Learned estimates of DFT results for possibly hypothetical materials (not simulated directly).

At the ML-HSE06 level, Nb1 O3 Sc1 Te1 in Pca2_1, No. 29 (remark: without LO-TO splitting) shows a highest phonon wavenumber at q = 0 (without LO–TO splitting) of 738 1/cm.
According to ML-HSEsol, Ca1 Cl4 H1 K1 in Pnma, No. 62 (remark: without LO-TO splitting) has a highest phonon wavenumber at q = 0 (without LO–TO splitting) of 1596 1/cm.
At the ML-HSEsol level, P1 Sb1 Sn1 Zn1 in I2_12_12_1, No. 24 (remark: without LO-TO splitting) shows a highest phonon wavenumber at q = 0 (without LO–TO splitting) of 324 1/cm.
At the ML-r2SCANh level, CoCN2 in P63/mmc (remark: without LO-TO splitting) shows a highest phonon wavenumber at q = 0 (without LO–TO splitting) of 2193 1/cm.
At the ML-r2SCAN level, Ag3 Al1 In2 O6 in C2/c, No. 15 (remark: without LO-TO splitting) shows a highest phonon wavenumber at q = 0 (without LO–TO splitting) of 679 1/cm.
According to ML-HSE06, Cu3 S4 Sb1 in P-43m, No. 215 (remark: without LO-TO splitting) has a highest phonon wavenumber at q = 0 (without LO–TO splitting) of 326 1/cm.
At the ML-PBE0 level, Ra2GdTaO6 in R-3m (remark: without LO-TO splitting) shows a highest phonon wavenumber at q = 0 (without LO–TO splitting) of 816 1/cm.
According to ML-r2SCAN, Ba6 K6 O20 V3 W1 in P-1, No. 2 (remark: without LO-TO splitting) has a highest phonon wavenumber at q = 0 (without LO–TO splitting) of 905 1/cm.
According to ML-r2SCAN, BeZnSi2As4 in I-4 (remark: without LO-TO splitting) has a highest phonon wavenumber at q = 0 (without LO–TO splitting) of 497 1/cm.
According to ML-r2SCAN+rVV10, Be1 Mg1 S2 in Pna2_1, No. 33 (remark: without LO-TO splitting) has a highest phonon wavenumber at q = 0 (without LO–TO splitting) of 559 1/cm.
According to ML-r2SCAN, K1 La2 Nb1 O6 in C2/m, No. 12 (remark: without LO-TO splitting) has a highest phonon wavenumber at q = 0 (without LO–TO splitting) of 778 1/cm.
According to ML-r2SCAN, PrV2Ge4Sb3S20 in P1 (remark: without LO-TO splitting) has a highest phonon wavenumber at q = 0 (without LO–TO splitting) of 440 1/cm.
At the ML-r2SCAN level, Ag3 P2 Se7 in Imma, No. 74 (remark: without LO-TO splitting) shows a highest phonon wavenumber at q = 0 (without LO–TO splitting) of 454 1/cm.
At the ML-HSE06 level, As9 F6 O12 Rb1 in Pmmm, No. 47 (remark: without LO-TO splitting) shows a highest phonon wavenumber at q = 0 (without LO–TO splitting) of 896 1/cm.
According to ML-r2SCAN, C1 F1 La1 N2 in Cmcm, No. 63 (remark: without LO-TO splitting) has a highest phonon wavenumber at q = 0 (without LO–TO splitting) of 2109 1/cm.
According to ML-HSEsol, Cd1 Hg1 Mg4 O6 in Pmn2_1, No. 31 (remark: without LO-TO splitting) has a highest phonon wavenumber at q = 0 (without LO–TO splitting) of 622 1/cm.
According to ML-r2SCAN+rVV10, Al6 Ca1 Mg4 S16 V1 in Cm, No. 8 (remark: without LO-TO splitting) has a highest phonon wavenumber at q = 0 (without LO–TO splitting) of 501 1/cm.
At the ML-PBEsol+U level, O7 Te1 Zn4 in F-43m, No. 216 (remark: without LO-TO splitting) shows a highest phonon wavenumber at q = 0 (without LO–TO splitting) of 725 1/cm.
At the ML-r2SCAN level, Ag1 La1 O8 W2 in C2/m, No. 12 (remark: without LO-TO splitting) shows a highest phonon wavenumber at q = 0 (without LO–TO splitting) of 928 1/cm.
According to ML-r2SCAN, MgGd2O4 in Imma (remark: without LO-TO splitting) has a highest phonon wavenumber at q = 0 (without LO–TO splitting) of 628 1/cm.
At the ML-r2SCAN level, Ba1 Ga1 H1 Si1 in P3m1, No. 156 (remark: without LO-TO splitting) shows a highest phonon wavenumber at q = 0 (without LO–TO splitting) of 1281 1/cm.
At the ML-r2SCANh level, Sr3Ga6SeS2O9 in Imm2 (remark: without LO-TO splitting) shows a highest phonon wavenumber at q = 0 (without LO–TO splitting) of 804 1/cm.
At the ML-r2SCAN level, C1 F8 Gd1 Mg3 Y1 in Pc, No. 7 (remark: without LO-TO splitting) shows a highest phonon wavenumber at q = 0 (without LO–TO splitting) of 710 1/cm.
According to ML-r2SCAN+U, Ba1 Cu3 Fe2 O12 Sb2 in P1, No. 1 (remark: without LO-TO splitting) has a highest phonon wavenumber at q = 0 (without LO–TO splitting) of 702 1/cm.
At the ML-r2SCAN level, Be1 P2 Zn2 in P4_2/nmc, No. 137 (remark: without LO-TO splitting) shows a highest phonon wavenumber at q = 0 (without LO–TO splitting) of 502 1/cm.
According to ML-r2SCAN, C12H12O3 in P-1, No. 2 (remark: without LO-TO splitting) has a highest phonon wavenumber at q = 0 (without LO–TO splitting) of 3289 1/cm.
According to ML-r2SCAN, Be1 Cs1 O4 P1 in Aea2, No. 41 (remark: without LO-TO splitting) has a highest phonon wavenumber at q = 0 (without LO–TO splitting) of 1172 1/cm.
At the ML-r2SCAN+U level, F8 Mg2 Pd1 in C2/m, No. 12 (remark: without LO-TO splitting) shows a highest phonon wavenumber at q = 0 (without LO–TO splitting) of 647 1/cm.
According to ML-r2SCAN, Ca2NCl in Fd-3m (remark: without LO-TO splitting) has a highest phonon wavenumber at q = 0 (without LO–TO splitting) of 475 1/cm.
According to ML-r2SCAN, Ca6MoWO12 in Cm (remark: without LO-TO splitting) has a highest phonon wavenumber at q = 0 (without LO–TO splitting) of 835 1/cm.
According to ML-r2SCAN+U, Bi5 Co1 Fe4 O15 in P1, No. 1 (remark: without LO-TO splitting) has a highest phonon wavenumber at q = 0 (without LO–TO splitting) of 705 1/cm.
At the ML-HSE06 level, Ba1 Ca1 O6 Ti2 in C2/m, No. 12 (remark: without LO-TO splitting) shows a highest phonon wavenumber at q = 0 (without LO–TO splitting) of 814 1/cm.